monoclinic C₈H₁₂F₂N₆O₄ (C2/c) by ML-r2SCAN+rVV10 -> formation energy -0.54 eV/atom